{"compound": "Co21Ga2P6", "space_group": "Fm-3m", "method": "ML-r2SCAN", "orientation-averaged linear expansion coefficient α(300 K) [10⁻⁶/K]": 12.8}
{"compound": "MgZn7Se8", "space_group": "F-43m", "method": "ML-r2SCAN", "orientation-averaged linear expansion coefficient α(300 K) [10⁻⁶/K]": 7.7}
{"compound": "CdMgScTaO6", "space_group": "P21", "method": "ML-r²SCAN, quasi-harmonic to first order", "mean linear thermal expansion coefficient at 300 K from r2SCAN [10⁻⁶/K]": 7.7}
{"compound": "Rb3Ti3Cd5Si2As10", "space_group": "Cmmm", "method": "ML-r²SCAN+rVV10, quasi-harmonic to first order", "mean linear thermal expansion coefficient at 300 K from r2SCAN [10⁻⁶/K]": 14.6}
{"compound": "TlFe2CoO6", "space_group": "C2/c", "method": "ML-r²SCAN, quasi-harmonic to first order", "mean linear thermal expansion coefficient at 300 K from r2SCAN [10⁻⁶/K]": 5.9}
{"compound": "RbPtO₂", "space_group": "Cmcm, #63", "method": "ML-r²SCAN+U", "orientation-averaged linear expansion coefficient α(300 K) [10⁻⁶/K]": 19.2}
{"compound": "Y₅NpBiO₁₂", "space_group": "P1̄, #2", "method": "ML-r2SCAN", "orientation-averaged linear expansion coefficient α(300 K) [10⁻⁶/K]": 8.2}
{"compound": "EuGa₂Al₂", "space_group": "I4/mmm, #139", "method": "ML-r2SCAN", "orientation-averaged linear expansion coefficient α(300 K) [10⁻⁶/K]": 14.9}
{"compound": "Ca₃In₁₅SiSn₄", "space_group": "Ia3̄d, #230", "method": "ML-r2SCAN", "orientation-averaged linear expansion coefficient α(300 K) [10⁻⁶/K]": 20.4}
{"compound": "Ru2Sn", "space_group": "Pnma", "method": "ML-r2SCAN", "orientation-averaged linear expansion coefficient α(300 K) [10⁻⁶/K]": 9.2}
{"compound": "In16BiAl15", "space_group": "I-43m", "method": "ML-r²SCAN+rVV10, quasi-harmonic to first order", "mean linear thermal expansion coefficient at 300 K from r2SCAN [10⁻⁶/K]": 17.0}
{"compound": "Cu₂GeO₄", "space_group": "R3̄, #148", "method": "ML-r²SCAN, quasi-harmonic to first order", "mean linear thermal expansion coefficient at 300 K from r2SCAN [10⁻⁶/K]": 4.7}